Estimated by a model fitted to DFT

When Re on Hf's site next to interstitial Cu in monoclinic HfO2 in P21/c is calculated with ML-HSE06, the pair binding energy (positive means attraction) for Re_Hf⁻² + Cuᵢ⁻¹ ⇌ (Re_Hf–Cuᵢ)⁻³ is 0.69 eV.

We ran ML-HSE06 on a vacancy–Cl defect pair (V_C–Cl_Si) in 4H-SiC (remark: shallow levels aren't counted) and found that its (+3/+2) defect level above the top of the valence band is 0.45 eV.

We ran ML-predicted HSE06 on a vacancy–Fe defect pair (V_O–Fe_Al) in sapphire (Al₂O₃) and found that its pair binding energy (positive means attraction) for Fe_Al⁻² + V_O⁰ ⇌ (Fe_Al–V_O)⁻² is 1.64 eV.